Estimated by a model fitted to DFT

Compound, Case, Method, Migration barrier [eV]
monoclinic HfO2, vacancy-mediated Fe_Hf (V_Hf partner) with charge 0, surrogate r2SCAN, 3.3